Approximate values from a learned model for known or invented materials (not simulated directly).

Q: What does ML-RPBE give for the (110) MgSc6O8 surface (No. 225)?
A: The adsorption energy of C by RPBE is 2.56 eV.

Task: estimate the ML-r2SCAN+rVV10 result for Ba3LaS4 (No. 13).
Answer: plasma frequency 2.97 eV

Q: What does ML-r2SCAN meta-GGA give for Ca4Hf3Ga5Os4Au4 (No. 63)?
A: The predicted band gap is 0.00 eV.

Task: estimate the ML-r2SCAN with HSE06 band edges result for a Ni2In3/c-BN(110) Schottky junction (remark: this method failed a lab check).
Answer: electron barrier 2.40 eV

Q: What does ML-r2SCAN+rVV10 give for the (011) Ca5MnO6 surface (No. 12)?
A: The ionization potential is 3.05 eV.

Task: estimate the ML-GGA-PBEsol result for Y2Fe12As7 (P-6).
Answer: resistivity at 300 K 203 μΩ cm

Q: What does ML-r2SCAN and HSE06 give for Lu2Bi2Ti3O12 (No. 14)?
A: The static dielectric constant is 53.2.

Task: estimate the ML-r2SCAN+rVV10 result for the Ta2C(01−11)–Cd(0001) interface (remark: this method failed a lab check).
Answer: work of separation 1.98 J/m²

Q: What does an ML model of a dielectric-dependent hybrid with spin–orbit coupling give for BiScO3/Ba0.5Ca0.5SnO3 on BaTiO3(001) (remark: this method failed a lab check)?
A: The hole barrier from the first layer into the second is 1.59 eV.

Task: estimate the ML-r2SCAN+U result for CuMnO2 (No. 119).
Answer: electron effective mass 0.83 m_e

Q: What does ML-r2SCAN meta-GGA give for the (001) surface of BaAg2Se2 (I41/amd) (from the bulk band edges)?
A: The ionization potential is 4.94 eV.

Q: What does ML-r2SCAN meta-GGA give for Pd3Ti on amorphous ZrO2 (remark: a learned potential made the glass; this method failed a lab check)?
A: The effective work function is 4.29 eV.

Q: What does ML-r2SCAN+rVV10 with HSE06 band edges give for interstitial P (P_i) in MgSi7P2 (No. 119) (remark: further charges may be stable)?
A: The transition level above valence band (+1/0) is 0.67 eV.

Q: What does ML-r2SCAN meta-GGA give for MgGa2 on ZnO(0001)?
A: The interface energy is -2.65 J/m².

Task: estimate the ML-r2SCAN meta-GGA result for Ti17Al12 (No. 16).
Answer: bulk modulus 117 GPa

Task: estimate the ML-r2SCAN meta-GGA result for a neutral missing N atom (v_N) in Ca2FeN2 (No. 62) (N-rich).
Answer: formation energy 2.67 eV

Task: estimate the ML-HSE06 hybrid DFT result for the (110) Ga2MoO6 surface (No. 136) (from the bulk band edges).
Answer: ionization potential 8.53 eV

Task: estimate the ML-r2SCAN meta-GGA result for Ge and W on each other's sites in GeW3S6 (P63/mcm) (charge: 0).
Answer: energy to exchange two nearby atoms 4.32 eV

Task: estimate the ML-r2SCAN+rVV10 result for Pb27BeSn8Al36 (No. 6).
Answer: bulk modulus 53 GPa

Q: What does ML-r2SCAN+rVV10 give for Fm-3m Pt(111) on a Fm-3m NaBr(100) substrate (remark: this method failed a lab check)?
A: The work of separation is 0.60 J/m².

Task: estimate the ML-r2SCAN meta-GGA result for a dilute Si solute in Pb (No. 141).
Answer: heat of solution from its element 1.04 eV

Q: What does ML-r2SCAN meta-GGA give for the (110) surface of Mg2Zn4Ir4RuRh (F-43m)?
A: The work function is 4.63 eV.

Task: estimate the ML-r2SCAN+U result for Ba2NiUO6 (No. 225) (remark: without LO-TO splitting).
Answer: highest zone-center phonon 745 cm-1

Task: estimate the ML-RPBE result for the (201) surface of CaLa2Te2 (P4/mbm).
Answer: surface energy 0.47 J/m2